Within ML-r2SCAN meta-GGA, a (110)-oriented surface of rubidium copper zinc sulfide RbCuZn$_{14}$S$_{16}$ in #121 is found to have an ionization energy of 5.4 eV. Within ML-r2SCAN+rVV10 with HSE06 band edges, a Mg antisite on the Cd site in magnesium cadmium sulfide MgCd$_2$S$_3$ in #44 (optimal growth conditions for forming the defect) (remark: further charges may be stable) is found to have an E$_{form}$ (E$_F$ at midgap) of 0.0 eV. K(110) on ZnF2(100) (rutile structure) was studied in ML-r2SCAN+rVV10 (remark: this method failed a lab check), where its work of interfacial separation per unit area equals 0.9 J m-2. tetragonal PbTiO$_3$(210) covered by tetragonal MgSiAs$_2$(101) was studied in ML-r2SCAN+rVV10 with HSE06 band edges, where its valence band discontinuity ΔE$_v$ (positive if higher in the film) equals 1.6 eV.